* LiSr₂RhH₆ (C2/c): ML-r²SCAN valence-band hole effective mass 1.67 m_0